Approximate values from a learned model for known or invented materials (not first-principles results):

- K4AlRe2O12 (space group R-3m): ML-HSE06 hybrid DFT predicted bandgap 0.33 eV
- amorphous Hf73Ge19Zn8 oxide: ML-r2SCAN meta-GGA (remark: a learned potential made the glass) static dielectric constant 16.4
- interface of Ga₀.₆₂₅Al₀.₃₇₅N with Ga₀.₇₅In₀.₂₅N, (0001) orientation, at the in-plane lattice constant of AlN: ML-HSE06+SOC (remark: this method failed a lab check) band offset CBM(In₀.₂₅Ga₀.₇₅N) − CBM(Al₀.₃₇₅Ga₀.₆₂₅N) -1.17 eV
- interface of Pb₀.₅Ba₀.₅TiO₃ with Ca₀.₅Ba₀.₅ZrO₃, (001) orientation, at the in-plane lattice constant of AgNbO₃: an ML model of a dielectric-dependent hybrid+SOC (remark: this method failed a lab check) band offset VBM(Ba₀.₅Pb₀.₅TiO₃) − VBM(Ba₀.₅Ca₀.₅ZrO₃) 1.33 eV
- Ti3Pt5 on InAs(110): ML-r2SCAN meta-GGA γ_int 0.88 J m-2
- Chevrel-phase TmMo₆S₈: ML-r2SCAN meta-GGA K0 97 GPa
- Co₃WN₄ (space group Pmn2₁), Coᵢ migration, ion charge: 2, path: the easiest: ML-r2SCAN on a learned potential's paths Em 0.80 eV
- SrCaO2 (space group I41/amd), (001) surface: ML-r2SCAN meta-GGA surface energy per unit area 0.65 J m-2